Output of a DFT surrogate (not calculations):

When bismuth niobate (space group No. 15) is calculated with ML-r2SCAN shifted to the HSE06 gap, the Abbe number Vd is 19.8.
When yttrium oxyfluoride (space group No. 166) is calculated with ML-r2SCAN shifted to the HSE06 gap, the Abbe number Vd is 59.2.
When ScGa₂LuO₆ (space group No. 15) is calculated with ML-r2SCAN with independent particles and HSE06's gap, the Abbe number Vd is 44.4.
We ran ML-r2SCAN shifted to the HSE06 gap on CsCeVO₅ (space group No. 15) and found that its Abbe number Vd is 21.7.
We ran ML-r2SCAN shifted to the HSE06 gap on Na₄Tl₃TeF₇ (space group No. 62) and found that its Abbe number Vd is 8.1.
We ran ML-r2SCAN+U shifted to the HSE06 gap on silver lanthanum molybdate (space group No. 164) and found that its Abbe number Vd is 28.0.
We ran ML-r2SCAN shifted to the HSE06 gap + spin-orbit coupling on TlNaTeCl₆ (space group No. 149) and found that its Abbe number Vd is 7.9.
We ran ML-r2SCAN+rVV10 shifted to the HSE06 gap on Cs₉NpCu₃Bi₃Br₂₄ (space group No. 9) and found that its Abbe number Vd is 11.7.
When ScInO3 (space group P21/c) is calculated with ML-r2SCAN shifted to the HSE06 gap, the Abbe number Vd is 32.4.
When ordered K₀.₂Rb₀.₈Cl (space group No. 71) is calculated with ML-r2SCAN+rVV10 shifted to the HSE06 gap, the Abbe number Vd is 51.7.
When CsTlFe₂Br₈ (space group No. 2) is calculated with ML-r2SCAN+U+rVV10 shifted to the HSE06 gap, the Abbe number Vd is 8.5.
We ran ML-r2SCAN shifted to the HSE06 gap on In2SiO4 (space group P21/c) and found that its Abbe number Vd is 13.6.
We ran ML-r2SCAN+rVV10 shifted to the HSE06 gap on CsInSnBr₆ (space group No. 149) and found that its Abbe number Vd is 15.1.
When Fr₂InCuCl₆ (space group No. 225) is calculated with ML-r2SCAN+rVV10 shifted to the HSE06 gap, the Abbe number Vd is 12.2.
We ran ML-r2SCAN+U shifted to the HSE06 gap on CrVF₅ (space group No. 15) and found that its Abbe number Vd is 16.0.
We ran ML-r2SCAN shifted to the HSE06 gap on K₂BaSrSi₂S₈ (space group No. 4) and found that its Abbe number Vd is 20.8.